These calculated values have been blurred a little, so none is exact.

Note that the approximate HSE06+SOC Ev(AlSb) - Ev(Al0.8125Ga0.1875Sb) for the junction between AlSb and AlxGa1−xSb (x = 0.8125) (substrate: InAs(001)) is about -0.2 eV.
Within the approximate HSE06+SOC approximation, the Ev(In0.125Al0.125Ga0.75Sb) - Ev(AlSb) for the junction between In0.125Al0.125Ga0.75Sb and AlSb (substrate: GaSb(001)) takes the value 0.44 eV.
The Ev(AlAs) - Ev(AlP) obtained with approximate HSE06+SOC for AlAs/AlP on In0.1875Al0.8125P(001) is about 0.64 eV.
In approximate HSE06+SOC, the Ev(Hg0.125Mg0.875S0.75Se0.25) - Ev(Hg0.0625Zn0.25Cd0.6875S0.0625Se0.9375) associated with the junction between Hg0.125Mg0.875S0.75Se0.25 and Hg0.0625Zn0.25Cd0.6875S0.0625Se0.9375 (substrate: InP(001)) is -1.20 eV.
Note that the approximate dielectric-dependent hybrid+SOC Ev(YScO3) - Ev(Ba0.5Ca0.5SnO3) for YScO3/Ba0.5Ca0.5SnO3 on GdScO3(001) is about 0.8 eV.
The short answer is that the approximate dielectric-dependent hybrid+SOC Ev(β-In0.5Ga1.5O3) - Ev(β-In0.25Ga1.75O3) for the junction between β-(InxGa1−x)2O3 (x = 0.25) and β-(InxGa1−x)2O3 (x = 0.125) (substrate: β-In0.5Ga1.5O3(010)) (remark: this method failed a lab check: barrier for holes) is 0.07 eV.
If approximate dielectric-dependent hybrid+SOC is used for the junction between YAlO3 and Sr0.5Ca0.5Ti0.25Ge0.75O3 (substrate: YAlO3(001)), the resulting Ev(YAlO3) - Ev(Sr0.5Ca0.5Ti0.25Ge0.75O3) is about 0.1 eV.
In the approximate HSE06+SOC description of the junction between Si1−xGex (x = 0.5625) and Si1−xGex (x = 0.40625) (substrate: Ge(001)), the Ev(Si0.4375Ge0.5625) - Ev(Si0.59375Ge0.40625) is 0.06 eV.
The approximate HSE06+SOC data give the Ev(CdTe) - Ev(Cd0.0625Mg0.9375Te) for the junction between CdTe and CdxMg1−xTe (x = 0.0625) (substrate: CdTe(001)) as about 0.71 eV.
Density functional theory with approximate HSE06+SOC puts the Ev(MgS0.625Te0.375) - Ev(In0.25Ga0.75As0.1875Sb0.8125) for the junction between MgS1−xTex (x = 0.375) and In0.25Ga0.75As0.1875Sb0.8125 (substrate: InAs(110)) at about -1.38 eV.
With approximate HSE06+SOC, the Ev(Al0.9375Ga0.0625As0.9375P0.0625) - Ev(GaAs) for the junction between Al0.9375Ga0.0625As0.9375P0.0625 and GaAs (substrate: GaAs(001)) is about -0.5 eV.
Applied to the junction between HgxMg1−xSe (x = 0.25) and ZnxCd1−xS (x = 0.0625) (substrate: InP(001)), approximate HSE06+SOC gives the Ev(Hg0.25Mg0.75Se) - Ev(Zn0.0625Cd0.9375S) as about 0.01 eV.
Property: Ev(ZnSe) - Ev(Hg0.1875Zn0.8125Se); system: the junction between ZnSe and HgxZn1−xSe (x = 0.1875) (substrate: GaAs(001)); approximate HSE06+SOC value: about -0.32 eV.
Question: For the junction between β-AlGaO3 and β-Ga2O3 (substrate: β-AlGaO3(−201)) (remark: this method failed a lab check: barrier for holes), what is the Ev(β-AlGaO3) - Ev(β-Ga2O3) in approximate dielectric-dependent hybrid+SOC? Answer: about -0.45 eV.
Question: For the junction between β-(AlxGa1−x)2O3 (x = 0.125) and β-(AlxGa1−x)2O3 (x = 0.625) (substrate: β-Al1.25Ga0.75O3(001)) (remark: this method failed a lab check: barrier for holes), what is the Ev(β-Al0.25Ga1.75O3) - Ev(β-Al1.25Ga0.75O3) in approximate dielectric-dependent hybrid+SOC? Answer: -0.05 eV.
